Surrogate-model predictions

Within ML-estimated r²SCAN+rVV10, a tetragonal NbAs(001)/orthorhombic Ca<sub>2</sub>GeO<sub>4</sub>(100) junction (remark: this method failed a lab check: work of separation) is found to have an ideal work of separation (W<sub>sep</sub>) of 1.51 J/m².
Within ML-estimated r²SCAN+rVV10, the B-ended NbB<sub>2</sub>(0001)–Ga(010) interface (remark: this method has passed no lab check, and failed one on pairs that react) is found to have a separation work of 2.42 J/m².
a trigonal Se(10-10)/tetragonal Ba<sub>2</sub>TiSi<sub>2</sub>O<sub>8</sub>(100) junction was studied in ML-estimated r²SCAN+rVV10, where its ideal work of separation (W<sub>sep</sub>) equals 0.41 J/m².
the IrO<sub>2</sub>(110)–W(110) interface was studied in ML-estimated r²SCAN+rVV10 (remark: this method has passed no lab check, and failed one on pairs that react), where its separation work equals 4.22 J/m².